Calculated results with some random noise added

| crystal | symmetry | system | method | binding energy at E_F = mid-gap [eV] |
|---|---|---|---|---|
| polar orthorhombic HfO2 | Pca21 | Zr_Hf substitution beside Al on the Hf site | approximate HSE06 | 0.42 |